Approximate values from a learned model for real and hypothetical materials.

Calculations on a neutral vacant Ga site in orthorhombic CaLaGa4 in #71 (Ga-rich) with ML-r2SCAN yield a formation energy of 1.79 eV. Calculations on cubic PdSiS in #198 (temperature: 300) with ML-r2SCAN+rVV10 yield an isotropic average of the lattice thermal conductivity tensor at 300 K without isotopic disorder (phonon Boltzmann equation, r2SCAN meta-GGA) of 32.2 W/(m K). Calculations on the Cu–Sb antisite pair in orthorhombic CuSbTe2 (copper antimony ditelluride) in #62 (charge: 0) with ML-r2SCAN+rVV10 yield a defect formation energy E_form of a closely spaced antisite pair of 1.30 eV. Calculations on a (001)-oriented monoclinic Ta2NiGe surface in #11 with ML-BEEF-vdW, on RPBE's structures yield an E_ads(H) from BEEF-vdW of -0.69 eV.